# Machine-learning estimates for real and hypothetical materials

At the ML-r2SCAN+rVV10 with HSE06 band edges level, oxygen replacing selenium in SrTeSe2 [Pm] (remark: further charges may be stable) shows an ε(0/+) − Ev of 0.08 eV. According to ML-r²SCAN, KLiCd3O4 [Cm] has a predicted band-gap energy of 0.93 eV.